Surrogate-model predictions

crystal  method  remark  result
CoSi(110) (FeSi structure) with an Y(0001) overlayer  ML-r²SCAN+rVV10  this method has passed no lab check, and failed one on pairs that react  interfacial cleavage energy 3.5 J/m2
film of CdF2(111) on MgTa2O6(100)  ML-r²SCAN+rVV10  -  work of separation (WoS) 1.3 J/m2
P63/mmc Cr2AlC(10-10) on P4/nmm BaZrN2(001)  ML-r²SCAN+rVV10  this method failed a lab check: work of separation  work of separation (WoS) 1.2 J/m2
Pm-3n V3Ge(100) on P-62m Pt2Ge(10-11)  ML-r²SCAN+rVV10  -  work of separation (WoS) 4.4 J/m2
film of LaRh(111) on YGe(001)  ML-r²SCAN+rVV10  -  work of separation (WoS) 2 J/m2
P6222 NbSi2(10-10) on Fm-3m TaC(100)  ML-r²SCAN+rVV10  -  work of separation (WoS) 2.5 J/m2
film of TiN(100) on ScB2(10-11)  ML-r²SCAN+rVV10  -  work of separation (WoS) 2 J/m2
film of Ba3TiS5(001) on LaN(100)  ML-r²SCAN+rVV10  -  work of separation (WoS) 0.6 J/m2
Ba(110) on TiSi2(111) (C54 structure)  ML-r²SCAN+rVV10  this method has passed no lab check, and failed one on pairs that react  interfacial cleavage energy 1.8 J/m2
film of TiB(210) on NbAu2(10-10)  ML-r²SCAN+rVV10  -  work of separation (WoS) 4.4 J/m2
film of KN3(001) on PbS(100)  ML-r²SCAN+rVV10  -  work of separation (WoS) 0.3 J/m2
film of Pt2Si(112) on Cr(100)  ML-r²SCAN+rVV10  -  work of separation (WoS) 3.5 J/m2
TaN-terminated TaN(11−21) (ε-TaN structure) with a Nb(110) overlayer  ML-r²SCAN+rVV10  this method has passed no lab check, and failed one on pairs that react  interfacial cleavage energy 3.9 J/m2
film of HoHg(100) on NbP(001)  ML-r²SCAN+rVV10  -  work of separation (WoS) 3.5 J/m2
film of LaGa2(10-12) on LaMg(110)  ML-r²SCAN+rVV10  -  work of separation (WoS) 2 J/m2
film of YCuO2(10-10) on trigonal La2O3(0001)  ML-r²SCAN+rVV10  -  work of separation (WoS) 1.5 J/m2